Estimated by a model fitted to DFT

{"formula": "Cu3Au(111) on Si-ended W5Si3(110) (W5Si3 structure)", "xc": "ML-predicted r²SCAN+rVV10", "remark": "this method has passed no lab check, and failed one on pairs that react", "work of separation [J/m^2]": 2.71}